Estimates from a network trained on simulations for materials that may not exist (not calculations):

crystal	symmetry	system	functional	result
TiV2Fe	F-43m	(100) surface	ML-r²SCAN	r²SCAN ΔE_ads(H) -0.96 eV
Zr2Pd9Ru4O16	P3	(10-11) surface	ML-r²SCAN	*OOH adsorption energy ΔE from r2SCAN 3.04 eV
BaCa3Ti4Al16	I-42m	(102) surface	ML-RPBE	DFT (RPBE) adsorption energy for H* -0.69 eV
Re2OsAl2	I4/mmm	(112) surface	an ML model of the study of adsorption in HSE06 (starting from r2SCAN's structures)	adsorption energy E_ads of CH₃ calculated with the HSE06 hybrid functional 0.00 eV
tetragonal Co₄Mg₅ (3 0 1)	I4/mmm, tetragonal	-	ML-RPBE	DFT (RPBE) adsorption energy for S* -2.12 eV
trigonal Al₇ScP₈ (0001)	P3m1, trigonal	-	ML-r²SCAN	r²SCAN ΔE_ads(H) 0.26 eV
monoclinic Au₇Ir₅ (0 0 1)	C2/m, monoclinic	-	ML-RPBE	DFT (RPBE) adsorption energy for N* 2.48 eV
tetragonal Al₅Ge₃ (2 1 3)	I4/mcm, tetragonal	-	ML-RPBE	DFT (RPBE) adsorption energy for O* -1.65 eV